Estimated by a model fitted to DFT

crystal; theory; remark; ideal work of separation [J m-2]
Fm-3m LaS(100) on Fm-3m AgCl(110); ML-predicted r2SCAN+rVV10; this method failed a lab check: work of separation; 1.34
cubic TaC(100) on a hexagonal Li3As(0001) substrate; ML-predicted r2SCAN+rVV10; this method failed a lab check: work of separation; 0.88
TaN(11-20) [P-6m2] on a L12 NbRh3(100) substrate; ML-predicted r2SCAN+rVV10; -; 4.31
cubic K2O(111) on a hexagonal BeO(10-10) substrate; ML-predicted r2SCAN+rVV10; -; 0.4
cubic BaMoO3(111) on a palmierite-type Ba3V2O8(0001) substrate; ML-predicted r2SCAN+rVV10; this method failed a lab check: work of separation; 2.42
orthorhombic TaVO5(100) on an orthorhombic InPO4(010) substrate; ML-predicted r2SCAN+rVV10; -; 1.36
hexagonal Zr5Si3(0001) on a hexagonal ScTe(10-10) substrate; ML-predicted r2SCAN+rVV10; -; 1.44
cubic RuAl(100) on an orthorhombic BaCu2Se2(001) substrate; ML-predicted r2SCAN+rVV10; this method failed a lab check: work of separation; 3.2
hexagonal AuSn(0001) on an orthorhombic perovskite NaMgF3(001) substrate; ML-predicted r2SCAN+rVV10; this method failed a lab check: work of separation; 0.29
α-MoGe2(101) on an A15 Nb3Au(100) substrate; ML-predicted r2SCAN+rVV10; -; 3.89
orthorhombic PtGe(011) on a fcc Pb(100) substrate; ML-predicted r2SCAN+rVV10; -; 1.26
half-Heusler YPtSb(110) on a cubic BeS(110) substrate; ML-predicted r2SCAN+rVV10; -; 0.87
orthorhombic Cu2GeTe3(121) on a perovskite YScO3(110) substrate; ML-predicted r2SCAN+rVV10; this method failed a lab check: work of separation; 0.86
zinc-blende ZnTe(100) on a cubic BaSnO3(100) substrate; ML-predicted r2SCAN+rVV10; -; 1.11
hexagonal Nb2GaC(0001) on a monoclinic LaVO4(010) substrate; ML-predicted r2SCAN+rVV10; this method failed a lab check: work of separation; 2.07
Pnma ZrPtGe(100) on I4/mmm TiH2(101); ML-predicted r2SCAN+rVV10; -; 2.44